Properties predicted by machine learning for known or invented materials.

We ran ML-DFT-r2SCAN on rhombohedral CuHfF6 (space group R-3) and found that its static dielectric constant is 7. We ran ML-DFT-r2SCAN on triclinic Pb2UO2(VO4)2 (100) (space group P-1) and found that its surface energy is 0.3 J/m2. We ran an ML model of a learned potential on amorphous Sb27Ge15S58 and found that its density is 3.7 g/cm³. We ran ML-DFT-r2SCAN on Ru2MgSiSe3S (space group Cm) and found that its static dielectric constant is 16. We ran ML-DFT-r2SCAN on Fe2Pt6B (space group Fm-3m) and found that its plasma frequency is 2.9 eV. We ran ML-r²SCAN+rVV10 and PBEsol+U on Al3Hg3AsP2Se3 (space group Pca21) and found that its static dielectric constant is 15. We ran ML-r²SCAN+rVV10 on Cu3GeSe4 (space group I-42m) (remark: without LO-TO splitting) and found that its highest zone-center phonon is 254 cm-1. We ran ML-r²SCAN with HSE06 band edges on Co on Zn's site in K3Zn2F7 (space group I4/mmm) (in the growth that favours it most) (remark: further charges may be stable) and found that its formation energy with Fermi level in mid gap is -0.3 eV. We ran ML-r²SCAN and r²SCAN+rVV10 on tetragonal Rb3MgCl5 (space group I4/mcm) and found that its static dielectric constant is 6.2. When tetragonal Ti5Ag3 (space group P4/nmm) is calculated with ML-DFT-r2SCAN, the plasma frequency is 3.2 eV. When a TaIr/InP(001) stack is calculated with ML-r²SCAN with HSE06 band edges (remark: this method failed a lab check), the electron barrier is 0.3 eV. We ran ML-DFT-r2SCAN on Ge2As2S7 (space group Pna21) and found that its bulk modulus is 9 GPa. When cubic Tc4Ni7Mo4Pt (110) (space group Fm-3m) is calculated with ML-DFT-PBEsol, the work function is 4.8 eV. We ran ML-DFT-r2SCAN on SrZn2MoN4 (space group Ama2) and found that its static dielectric constant is 15. We ran ML-r²SCAN+rVV10 on monoclinic Ag2TeSeS2 (space group Cc) and found that its hole mass is 1.2 m_e. We ran ML-DFT-r2SCAN on monoclinic Hf7Th7Bi2Se2O35 (space group P2/m) and found that its mean linear thermal expansion at 300 K is 7 ppm/K. We ran ML-DFT-r2SCAN on triclinic MgPuN2 (221) (space group P-1) and found that its ionization potential is 3.2 eV. When Ag on Be's site in BeTe (space group P63mc) is calculated with an ML model of the study of a defect (r²SCAN, against HSE06's band edges, with one trapped carrier's self-interaction removed) (remark: further charges may be stable), the defect's formation energy in mid-gap, under the growth that favours it is -0.1 eV. When orthorhombic Cs2AgTaS4 (101) (space group Fddd) is calculated with ML-r²SCAN+rVV10, the surface energy is 0.2 J/m2. When tetragonal Rh2CuSb (space group P4/mmm) is calculated with ML-DFT-r2SCAN, the plasma frequency is 4.0 eV. We ran ML-r²SCAN with HSE06 band edges on a Nb5Si3/SiGe(110) stack (remark: this method failed a lab check) and found that its electron barrier is 0.6 eV. We ran ML-r²SCAN+rVV10 with HSE06 band edges on V_Nb in orthorhombic Cs5Nb2S4Br9 (space group Immm) (remark: further charges may be stable) and found that its transition level above valence band (0/-1) is 0.8 eV. We ran ML-DFT-r2SCAN on orthorhombic Y4GeN2 (space group Cmcm) and found that its bulk modulus is 110 GPa. When amorphous tellurium tantalum bismuth oxide (Te0.69Ta0.17Bi0.14O2.015) is calculated with ML-r²SCAN with HSE06's shift (remark: a learned potential made the glass; this method failed a lab check), the estimated Tauc gap is 3.7 eV.